Machine-learning estimates, not calculations

ML-r²SCAN+rVV10 run on I-42d AgAlS2(101) on I-42d CdGeAs2(100) finished: ideal work of separation = 0.8 J/m^2
ML-r²SCAN+rVV10 run on face-centered cubic Pt(100) on L12 NbRh3(110) finished: ideal work of separation = 5.6 J/m^2
ML-r²SCAN+rVV10 run on W5Si3-type V5Si3(101) on hexagonal Mg(10-10) finished: ideal work of separation = 2.4 J/m^2
ML-r²SCAN+rVV10 run on cubic ScPt3(111) on orthorhombic AlGaN2(100) [wurtzite (11-20)] (remark: this method failed a lab check: work of separation) finished: ideal work of separation = 2.5 J/m^2
ML-r²SCAN+rVV10 run on rhombohedral Pd20Te7(11-20) on antifluorite Na2O(111) (remark: this method failed a lab check: work of separation) finished: ideal work of separation = 0.7 J/m^2
ML-r²SCAN+rVV10 run on Mn5Si3-type Ti5Si3(10-10) on rhombohedral Ni3S2(21-31) finished: ideal work of separation = 3.3 J/m^2
ML-r²SCAN+rVV10 run on tetragonal RuIn3(001) on HfO2(001) [Pbca] finished: ideal work of separation = 0.9 J/m^2
ML-r²SCAN+rVV10 run on cubic SrPd2(100) on orthorhombic Ru5Si3(010) finished: ideal work of separation = 2.9 J/m^2